Estimated by a model fitted to DFT

compound	method	remark	work of separation [J/m²]
Cmcm NiB(110)/R$\bar{3}$ Y$_{6}$WO$_{12}$(10$\bar{1}$1) interface	ML-predicted r2SCAN+rVV10	this method failed a lab check: work of separation	1.47
Fm$\bar{3}$m Co$_{2}$FeAl(110)/Pnnm Pd$_{2}$B(101) interface	ML-predicted r2SCAN+rVV10	-	3.62
R$\bar{3}$c Zr$_{3}$O(11$\bar{2}$3)/P6$_{3}$/mmc Be(0001) interface	ML-predicted r2SCAN+rVV10	-	3.54
F$\bar{4}$3m GaSb(110)/R$\bar{3}$m LiRhO$_{2}$(10$\bar{1}$4) interface	ML-predicted r2SCAN+rVV10	-	0.96
film of CoAl(110) on Si-terminated W$_{5}$Si$_{3}$(110)	ML-predicted r2SCAN+rVV10	this method has passed no lab check, and failed one on pairs that react	3.51
I4/mmm In(110)/P4$_{2}$/mnm SnO$_{2}$(100) interface	ML-predicted r2SCAN+rVV10	this method failed a lab check: work of separation	1.01
film of Al(111) on InTaO$_{4}$($\bar{1}$11)	ML-predicted r2SCAN+rVV10	this method failed a lab check: a work of adhesion's change between two substrates	1.44
Pm-3m PdCu3(100) on Fd-3m MgSc2S4(100)	ML-predicted r2SCAN+rVV10	this method failed a lab check: work of separation	1.54
Pnnm CaBr$_{2}$(010)/R$\bar{3}$m AgInO$_{2}$(01$\bar{1}$2) interface	ML-predicted r2SCAN+rVV10	-	0.87
P6$_{3}$/mmc VP(10$\bar{1}$0)/Fd$\bar{3}$m MgCu$_{2}$(100) interface	ML-predicted r2SCAN+rVV10	-	2.24
Pm$\bar{3}$m TiIr$_{3}$(111)/P$\bar{3}$m1 AgScSe$_{2}$(10$\bar{1}$2) interface	ML-predicted r2SCAN+rVV10	this method failed a lab check: work of separation	2.03
film of Ca(001) on MoC(10$\bar{1}$1)	ML-predicted r2SCAN+rVV10	this method has passed no lab check, and failed one on pairs that react	2.4
P4/mmm FePt(001)/R$\bar{3}$m NaHF$_{2}$(11$\bar{2}$0) interface	ML-predicted r2SCAN+rVV10	this method failed a lab check: work of separation	0.57
P6$_{2}$22 TaGe$_{2}$(10$\bar{1}$0)/R$\bar{3}$c AlF$_{3}$(11$\bar{2}$0) interface	ML-predicted r2SCAN+rVV10	this method failed a lab check: work of separation	0.94
P$\bar{6}$m2 MoP(0001)/Im$\bar{3}$m Cs(100) interface	ML-predicted r2SCAN+rVV10	-	1.49
P4/mmm TiAl(101) on I-42d CuInSe2(101)	ML-predicted r2SCAN+rVV10	this method failed a lab check: work of separation	1.92
Fm$\bar{3}$m Cu(100)/P6/mmm CoSn(10$\bar{1}$0) interface	ML-predicted r2SCAN+rVV10	-	3.02
P6/mmm La$_{10}$Si$_{8}$O$_{3}$(10$\bar{1}$0)/I4/mmm NbGa$_{3}$(101) interface	ML-predicted r2SCAN+rVV10	-	2.5
P6$_{3}$/mmc AuSn(10$\bar{1}$1)/I$\bar{4}$3d Cu$_{15}$Si$_{4}$(100) interface	ML-predicted r2SCAN+rVV10	-	2.06
P$\bar{6}$m2 MoP(0001)/P6$_{3}$/mmc SrAgP(0001) interface	ML-predicted r2SCAN+rVV10	this method failed a lab check: work of separation	3.09
Pnma MoO3(100) on I4/mmm Dy2O2Te(102)	ML-predicted r2SCAN+rVV10	-	0.9
R$\bar{3}$m Pt$_{3}$Te$_{4}$(0001)/P6/mmm ZrB$_{2}$(0001) interface	ML-predicted r2SCAN+rVV10	-	2.47
P63/mmc PdTe(10-10) on Fm-3m NaBr(100)	ML-predicted r2SCAN+rVV10	this method failed a lab check: work of separation	0.22
Pm$\bar{3}$m LaPb$_{3}$(100)/Pca2$_{1}$ ZrO$_{2}$(100) interface	ML-predicted r2SCAN+rVV10	this method failed a lab check: work of separation	1.31
P6$_{3}$/mmc K$_{3}$Bi(0001)/Cmc2$_{1}$ Al$_{4}$CO$_{4}$(110) interface	ML-predicted r2SCAN+rVV10	-	0.73
P63/mmc NiAs(10-10) on Pnma Sr3GeO(100)	ML-predicted r2SCAN+rVV10	this method failed a lab check: work of separation	1.62
Fm$\bar{3}$m Al(111)/R$\bar{3}$c CaCO$_{3}$(21$\bar{3}$4) interface	ML-predicted r2SCAN+rVV10	this method failed a lab check: work of separation	0.51
I4/m Nb$_{5}$Se$_{4}$(110)/Pm$\bar{3}$m Sr$_{3}$SnO(110) interface	ML-predicted r2SCAN+rVV10	-	1.03
film of Fe(110) on Ta$_{2}$Si(101)	ML-predicted r2SCAN+rVV10	this method has passed no lab check, and failed one on pairs that react	4.56
C2/m CoGe(100)/Pnma TiSi(110) interface	ML-predicted r2SCAN+rVV10	-	3.35
Pnma CaTiO$_{3}$(010)/Pnma MoO$_{3}$(100) interface	ML-predicted r2SCAN+rVV10	-	0.74
I4/mcm Zr$_{2}$Si(101)/Fm$\bar{3}$m MgSe(100) interface	ML-predicted r2SCAN+rVV10	this method failed a lab check: work of separation	1.22